* Ce2 Np1 Rb2 S6 (C2/m), Np hopping between interstitial positions, ion charge: 1, path: the easiest: ML-HSE06 on a learned potential's paths activation barrier for hopping 1.61 eV
* Ga1 Ir1 U1 (P-62m), Ir diffusion via vacancies, path: the easiest: ML-r2SCAN on a learned potential's paths activation barrier for hopping 1.90 eV
* ThPt5Al (P4/mmm), Pt migration by the interstitial mechanism, path: the easiest: ML-r2SCAN on a learned potential's paths activation barrier for hopping 0.85 eV
* Cd4 Se3 Te1 (P-43m), Cd diffusion via vacancies, ion charge: 2, path: the easiest: ML-HSE06 on a learned potential's paths activation barrier for hopping 0.86 eV
* As3 Ba5 F1 (I4/mcm), F diffusion via vacancies, ion charge: -1, path: the easiest: ML-HSE06 on a learned potential's paths activation barrier for hopping 1.85 eV
* Ge32 S1 Se31 (Pm-3m), S diffusion via vacancies, path: the easiest: ML-r2SCAN on a learned potential's paths activation barrier for hopping 1.93 eV
* Sc6SbSe4 (Cmcm), Se migration by the interstitial mechanism, path: the easiest: ML-r2SCAN on a learned potential's paths activation barrier for hopping 1.02 eV
* Al1 Cu2 Fe1 S4 (I-42m), Fe diffusion via vacancies, ion charge: 2, path: the easiest: ML-r2SCAN on a learned potential's paths activation barrier for hopping 0.97 eV
* SrHgSn (P63mc), Sr migration by the interstitial mechanism, path: the easiest: ML-r2SCAN on a learned potential's paths activation barrier for hopping 0.86 eV
* Ge1 S4 Se1 Sr4 (P3121), Sr hopping between interstitial positions, ion charge: 3, path: the easiest: ML-HSE06 on a learned potential's paths activation barrier for hopping 0.69 eV
* beryllium selenide (F-43m), Be hopping between interstitial positions, ion charge: 2, path: the easiest: ML-HSE06 on a learned potential's paths activation barrier for hopping 0.57 eV
* lead selenite (Pnma), Pb diffusion via vacancies, ion charge: 2, path: the easiest: ML-HSE06 on a learned potential's paths activation barrier for hopping 1.49 eV